NiAs on c-BN(110) by ML-r²SCAN -> areal energy density of the interface 3.7 J/m^2
MnSb in contact with 4H-SiC(0001) by ML-r²SCAN -> areal energy density of the interface 2.6 J/m^2
WB in contact with InGaP₂(001) by ML-r²SCAN -> areal energy density of the interface 1.7 J/m^2
NbPd₃ in contact with GaSb(001) by ML-r²SCAN -> areal energy density of the interface 0.2 J/m^2
YB₁₂ in contact with ZnS(110) by ML-r²SCAN -> areal energy density of the interface 1.6 J/m^2
Zr₃In in contact with BAs(001) by ML-r²SCAN -> areal energy density of the interface 0.0 J/m^2
WC on GaSb(110) by ML-r²SCAN -> areal energy density of the interface 2.5 J/m^2
Ti₃Pt in contact with Ge(001) by ML-r²SCAN -> areal energy density of the interface 0.2 J/m^2
Zr3Si2 on AlGaAs2(001) by ML-r²SCAN -> areal energy density of the interface 0.3 J/m^2
NiSi in contact with AlSb(001) by ML-r²SCAN -> areal energy density of the interface 1.1 J/m^2
LaS in contact with SiGe(001) by ML-r²SCAN -> areal energy density of the interface 0.7 J/m^2
CaMg₂ in contact with Ge(001) by ML-r²SCAN -> areal energy density of the interface -0.6 J/m^2
MoAl₅ in contact with O-terminated diamond(110) by ML-r²SCAN -> areal energy density of the interface -3.9 J/m^2
TiPt8 on 4H-SiC(0001) by ML-r²SCAN -> areal energy density of the interface 0.1 J/m^2
YB₁₂ in contact with Ge(110) by ML-r²SCAN -> areal energy density of the interface 1.5 J/m^2
Pt₂Ge in contact with SiGe(110) by ML-r²SCAN -> areal energy density of the interface -0.2 J/m^2
CuAl₂ in contact with F-terminated diamond(001) by ML-r²SCAN -> areal energy density of the interface -2.9 J/m^2
VPd₂ in contact with CdZnTe₂(110) by ML-r²SCAN -> areal energy density of the interface 0.6 J/m^2
VP on BeTe(110) by ML-r²SCAN -> areal energy density of the interface 1.6 J/m^2
Au₂Pb in contact with GaAs(001) by ML-r²SCAN -> areal energy density of the interface 0.5 J/m^2
MnB in contact with Si(110), with interfacial Sb by ML-r²SCAN -> areal energy density of the interface 2.1 J/m^2
Nb3Sn on GaAs(110) by ML-r²SCAN -> areal energy density of the interface 0.6 J/m^2
AuAl₂ in contact with β-Ga₂O₃(100) by ML-r²SCAN -> areal energy density of the interface -2.4 J/m^2
Pd₅B₂ in contact with diamond(111) by ML-r²SCAN -> areal energy density of the interface 3.7 J/m^2